Approximate values from a learned model for materials that may not exist (not calculations)

## Be5Al6O14 (No. 4), (100) surface plane
ML-DFT-r2SCAN results
specific surface energy: 1.69 J m-2

## ZrTiF6 (Fm-3m), (331) surface, from the bulk band edges
ML-DFT-r2SCAN results
ionisation energy: 4.18 eV

## C2/c LaNbO4(010) on Pna21 BeSiN2(010)
ML-r2SCAN+rVV10 results
remark: this method failed a lab check
work of separation: 2.18 J m-2

## ordered Ba0.75Sr0.25F2 (No. 139)
ML-DFT-r2SCAN results
effective mass (holes): 5.1 m0

## Bi2Se3 (R-3m), Pt on Bi's site
ML-r2SCAN+rVV10 with HSE06 band edges results
remark: further charges may be stable
transition level ε(+/0) measured from the VBM: 0.37 eV

## Ca2Ir2In (C2/c), (11-2) surface
ML-DFT-r2SCAN results
specific surface energy: 1.06 J m-2

## Sr9Al14In7Pt12 (No. 12)
ML-r2SCAN+rVV10 results
formation energy per atom: -0.87 eV atom⁻¹

## ordered CuIn0.5Al0.5Te1.5S0.5 (No. 1), Vac_{Cu}^×, Cu-rich conditions
ML-DFT-r2SCAN results
formation energy: 0.20 eV

## CuAlP2Se6 (No. 146), F_{Se}
ML-DFT-HSE06 results
remark: further charges may be stable
transition level ε(+/0) measured from the VBM: 0.61 eV

## amorphous Sc85Ti15 oxynitride with 40% N
ML-DFT-r2SCAN results
remark: a learned potential made the glass
predicted band gap E_g including band-tail states: 2.53 eV

## Ta2Sn3Te5S6 (No. 12), (111) surface plane
ML-RPBE results
RPBE ΔE_ads(*C): 3.89 eV

## Y6LiSe5 (C2/m)
ML-DFT-r2SCAN results
predicted electronic band gap: 0.00 eV

## amorphous Si39Zr33Ni28 oxide
ML-r2SCAN+rVV10 results
remark: a learned potential made the glass
density: 4.02 g/cm^3

## monolayer TiS3 on Ta2Se
ML-r2SCAN+rVV10 with HSE06 band edges results
remark: this method failed a lab check
electron Schottky barrier: 0.23 eV

## amorphous As12Te61S27
ML-r2SCAN+D3 results
remark: a learned potential made the glass
formation energy: 0.07 eV atom⁻¹

## junction between InGaP (In content 31.25%) and Al0.5625Ga0.4375As0.9375P0.0625 (substrate: GaAs(110))
ML-HSE06 with spin–orbit coupling results
remark: this method failed a lab check
valence band offset E_v(In0.3125Ga0.6875P) − E_v(Al0.5625Ga0.4375As0.9375P0.0625): -0.09 eV

## Ag3Ir4Hf2 (C2/m)
ML-DFT-r2SCAN results
elastic shear modulus: 70 GPa

## MgCu2Al (Fm-3m), (331) surface
ML-DFT-r2SCAN results
work function: 3.96 eV

## Pd6V5Co (No. 71)
ML-DFT-r2SCAN results
predicted electronic band gap: 0.00 eV

## CuAu (101)–SiO2 (110) (rutile type) interface
ML-r2SCAN+rVV10 with HSE06 band edges results
electron Schottky barrier: 3.51 eV

## Sr3TiF10 (No. 62)
ML-DFT-r2SCAN results
r2SCAN electronic dielectric constant: 2.41

## LiYMgWN4 (No. 33), N_{Y}
ML-DFT-HSE06 results
remark: further charges may be stable
transition level ε(+/0) measured from the VBM: 1.41 eV

## Ta2Ga (No. 140)
ML-DFT-r2SCAN results
bulk resistivity at room temperature: 28.5 μΩ-cm

## Na2Ca6Si4O15 (No. 13), Na_{Ca}, Δμ at the growth limit of lowest defect ΔH_f
ML-r2SCAN with HSE06 band edges results
remark: further charges may be stable
formation energy with the Fermi level at midgap: -0.86 eV